Rough figures, taken from calculations and perturbed at random

wurtzite gallium mononitride, F–P defect pair (F_i–P_N) | approximate HSE06 (remark: F_i can rearrange into a lower defect) | binding energy (positive if they attract) (Fermi level at mid-gap) -0.11 eV
4H-carborundum (P6_3mc), S–P defect pair (S_C–P_Si) | approximate HSE06 | binding energy (positive if they attract) (Fermi level at the valence band's top) -1.51 eV
wurtzite AlN (P63mc), C on N's site next to a vacancy of N | approximate HSE06 | binding energy (positive if they attract) (C_N(0) + v_N(+1) → C_N–v_N(+1)) 0.36 eV
alpha-quartz germanium(IV) oxide (P3_121), Hf–Al defect pair (Hf_Ge–Al_Ge) | approximate HSE06 | binding energy (positive if they attract) (Fermi level at the conduction band's bottom) -0.47 eV
zinc blende indium monophosphide (F-43m), S–Mg defect pair (S_P–Mg_In) | approximate HSE06 | binding energy (positive if they attract) (Fermi level at the conduction band's bottom) 0.8 eV
α-germanium, Si–C defect pair (Si_Ge–C_Ge) | approximate HSE06 | binding energy (positive if they attract) (C_Ge(0) + Si_Ge(0) → C_Ge–Si_Ge(0)) 0.03 eV
α-aluminum(III) oxide (R-3c), H–C defect pair (H_i–C_Al) | approximate HSE06 (remark: C_Al–H_i(-4) can rearrange into a lower defect; some electrons of C_Al–H_i(-4) may be the host's own; C_Al–H_i(-4) may not be converged; the host may rearrange around C_Al(-3)) | binding energy (positive if they attract) (C_Al(-3) + H_i(-1) → C_Al–H_i(-4)) 2.18 eV
monoclinic ZrO2 (P21/c), Hf on Zr's site next to Y on Zr's site | approximate HSE06 | binding energy (positive if they attract) (Hf_Zr(0) + Y_Zr(-1) → Hf_Zr–Y_Zr(-1)) 0.03 eV
α-quartz SiO2 (P3221), vacancy of Si next to interstitial Li | approximate HSE06 (remark: the host may rearrange around v_Si–Li_i(-1); the host may rearrange around v_Si(-2)) | binding energy (positive if they attract) (v_Si(-2) + Li_i(+1) → v_Si–Li_i(-1)) 3.75 eV
m-hafnium(IV) oxide, vacancy–S defect pair (Vac_Hf–S_O) | approximate HSE06 (remark: S_O–v_Hf can rearrange into a lower defect; v_Hf(-4) may not be converged) | binding energy (positive if they attract) (Fermi level at the conduction band's bottom) 1.7 eV
bixbyite In2O3 (Ia-3), Al on In's site next to Zr on In's site | approximate HSE06 | binding energy (positive if they attract) (Fermi level at mid-gap) 0.5 eV
zinc blende gallium monoarsenide, Te–Si defect pair (Te_As–Si_Ga) | approximate HSE06 | binding energy (positive if they attract) (Si_Ga(+1) + Te_As(+1) → Si_Ga–Te_As(+2)) -0.58 eV